Estimates for ideal, clean interfaces

a tantalum diarsenide (101̄)/tin selenide (100) [Pnma] junction was studied in ML-predicted r2SCAN+rVV10 (remark: this method failed a lab check: work of separation), where its work of separation equals 0.43 J/m². Within ML-predicted r2SCAN+rVV10, Pnma CsPbBr3(010) on Fm-3m PrN(100) is found to have a work of separation of 0.6 J/m².